Estimates from a network trained on simulations for materials that may not exist (not first-principles results):

1. BeMnAlBO6 in P21/c, (100) surface, from the bulk band edges: ML-HSE06 hybrid DFT VBM depth below vacuum 8.7 eV
2. O5 Ti1 Zn4 in P63/mmc, hexagonal: ML-r2SCAN+U predicted band-gap energy 0.0 eV
3. monolayer SnS2 on ZrSiS: ML-r2SCAN+rVV10 work per unit area to rigidly separate the interface 0.2 J/m2
4. NiSnSb2O8 in P213: ML-r2SCAN+U and HSE06 ε_s 10
5. MoS2 monolayer in contact with RuO2(110): ML-r2SCAN+rVV10 with HSE06 band edges (remark: this method failed a lab check) electron Schottky barrier 1.2 eV
6. In0.5Al0.125Ga0.375As/AlAs0.4375Sb0.5625 on InP(001): ML-HSE06 + SOC (remark: this method failed a lab check) barrier height for electrons going from the first layer to the second layer 0.8 eV
7. C9H10ClN3O in P-1, triclinic: ML-r2SCAN+rVV10 (remark: without LO-TO splitting) highest optical phonon frequency at Γ 3248 1/cm
8. amorphous Sc2O3-Ta2O5-SiO2 (40 mol% Ta2O5 and 9.5 mol% SiO2, balance Sc2O3): ML-r2SCAN meta-GGA (remark: a learned potential made the glass) per-atom formation energy -3.2 eV/atom
9. bilayer Bi3Te4: ML-r2SCAN+rVV10 (remark: this method failed a lab check) work of separation 0.33 J/m2
10. Ag2 H8 Zn3 in C2/m, monoclinic: ML-r2SCAN meta-GGA m_h* 0.8 m_0
11. NaAl5Ge in P-3m1: ML-r2SCAN meta-GGA intrinsic resistivity at 300 K 14 μΩ·cm
12. Hf2 N5 Sc1 Zr1 in Cmcm, orthorhombic: ML-r2SCAN, quasi-harmonic to first order direction-averaged linear expansion coefficient α_L(300 K) computed with the r2SCAN functional 7 ppm/K
13. Na2Sc4FeNiO16 in P21/c: ML-r2SCAN+U electron band mass 11 m_0
14. ordered K1.2Rb0.8Te5 in C2/m, monoclinic: ML-r2SCAN and r2SCAN+rVV10 ε_s 22
15. Hg1 Mg1 S4 Zn2 in I-42m, tetragonal, H interstitial defect, defect formation energy minimized over growth conditions: ML-r2SCAN with HSE06 band edges (remark: further charges may be stable) defect formation energy E^f for a mid-gap Fermi level 1.2 eV
16. Ag1 Ca3 Ga1 La3 P5 in R3m, rhombohedral: ML-r2SCAN meta-GGA bulk elastic modulus 61 GPa